Estimated by a model fitted to DFT

When a beryllium–calcium defect pair (Be_B–Ca_B) in c-BN is calculated with ML-estimated HSE06, the binding energy E_b (Fermi level in the middle of the gap, isolated defects minus complex) is -0.99 eV.